Estimates, from a fitted model

Columns: ML-estimated elastic modulus [gigapascals]; ML-estimated bulk modulus [GPa]; ML-estimated coefficient of thermal expansion [10⁻⁶ K⁻¹]; ML-estimated volume per atom [Å³]
CrPd₀.₀₉₇N₀.₈₇₃ 333, 240, 8.8, 9.41
Ti₀.₅₈₅Zr₀.₀₆₅Ta₀.₁₁V₀.₂₄C 454, 250, 8.0, 10.39
ScTePt₂ 92, 130, 12.4, 18.63
Sc5O4 213, 150, 11.4, 12.61
Ta₀.₈V₀.₂C 505, 330, 7.5, 10.74
Ni₃Fe₀.₅Al₀.₅ 217, 180, 12.2, 11.28
W₄PtEr 253, 260, 6.4, 17.23
Er₂Rb₂Se₇Zn₃ 46.4, 31, 18.9, 27.2
Fe₃AlN 327, 220, 9.7, 10.35
Ta₀.₁₉Fe₀.₈₁ 248, 180, 8.8, 12.74
Ti₀.₇₄Hf₀.₂₆B₂ 566, 250, 6.5, 8.91
GaHf₂N 261, 190, 7.8, 15.21
La₃C₄ 104, 80, 9.8, 18.14
SrSm2Co2O7 201, 150, 10.6, 11.90
K₆O 4.59, 5.7, 54.0, 55.1
Si₅Ir₄ 238, 220, 8.9, 14.32